{"compound": "BiSbTeSe2", "space_group": "R3m", "method": "ML-r²SCAN+rVV10", "remark": "without LO-TO splitting", "highest Γ-point phonon frequency [1/cm]": 186}
{"compound": "SrZr4(AsO4)6", "space_group": "R-3", "system": "N(O) defect", "method": "ML-r²SCAN with HSE06 band edges", "remark": "further charges may be stable", "charge-state transition level (0/-) referenced to the VBM [eV]": 2.84}
{"compound": "Fr3Rb9Hg8F28", "space_group": "P21/c", "method": "ML-r²SCAN", "ΔE_f [eV/atom]": -2.31}
{"compound": "barium(110)/titanium monosilicide (210) (FeB type)", "method": "ML-r²SCAN+rVV10", "remark": "this method failed a lab check", "work of separation (WoS) [J m⁻²]": 1.56}
{"compound": "Sr2Ca3In6Cu4Ir10", "space_group": "R3", "method": "ML-r²SCAN", "estimated energy band gap [eV]": 0.00}
{"compound": "MgGaGeN3", "space_group": "P21", "method": "ML-r²SCAN", "isotropic average of the lattice thermal conductivity tensor at room temperature without isotopic disorder (phonon Boltzmann equation, r2SCAN meta-GGA) [W m⁻¹ K⁻¹]": 79}
{"compound": "gallium arsenide/Ga0.8125In0.1875As interface, (001) orientation, at the in-plane lattice constant of InP", "method": "ML-HSE06+SOC", "remark": "this method failed a lab check", "VBM of GaAs relative to In0.1875Ga0.8125As [eV]": 0.06}
{"compound": "(ZnO)2F4·3H2O", "space_group": "C2/c", "method": "ML-HSE06", "high-frequency dielectric constant": 2.25}
{"compound": "NiPd3Zn(100)", "space_group": "C2/m", "method": "ML-r²SCAN", "surface energy per unit area [J m⁻²]": 1.58}
{"compound": "BaV2O6", "space_group": "P-31m", "system": "N(O) defect", "method": "ML-HSE06", "remark": "further charges may be stable", "charge-state transition level (0/-) referenced to the VBM [eV]": 1.58}
{"compound": "GaAs/InAs0.375P0.625 on Al0.4375Ga0.5625Sb(001)", "method": "ML-HSE06+SOC", "remark": "this method failed a lab check", "CBM of InAs0.375P0.625 relative to GaAs [eV]": 0.12}
{"compound": "Sc3O3(AsO4)", "space_group": "R3m", "method": "ML-r²SCAN", "static ε_r": 12.2}